Estimates, from a fitted model

For each compound: ML-estimated thermal conductivity λ [W/(cm K)]; ML-estimated volume per atom [Å³]; ML-estimated Debye temperature Θ_D [K]
LiGd(TeO<sub>4</sub>)<sub>2</sub>, 0.0291 12.6 376
LiY<sub>0.4</sub>Lu<sub>0.6</sub>F<sub>4</sub>, 0.0411 11.7 380
SrVBi, 0.0271 28 188
Ag<sub>0.05</sub>Cu<sub>0.95</sub>Br, 0.0086 24 161
La<sub>0.01</sub>Yb<sub>0.99</sub>VO<sub>4</sub>, 0.0419 13.0 425
Cs<sub>2</sub>KAs<sub>7</sub> [P2<sub>1</sub>/c], 0.0066 35 143
KCdBi, 0.0134 35 144
Pb<sub>0.75</sub>Pt<sub>0.25</sub>Se [Pnma], 0.0063 26 156
KAlS2, 0.0234 25 262
LiK2I3, 0.0094 38 142
Ca2HfSe4, 0.0146 27 224
Sb2TbPt, 0.109 23 213
SrBiPbO<sub>3</sub>F, 0.0113 18.1 214
MnTe3Sn, 0.0100 30 160
Ca4YbAu3O10, 0.0238 13.6 325
Mg<sub>2</sub>IrO<sub>4</sub>, 0.067 10.6 477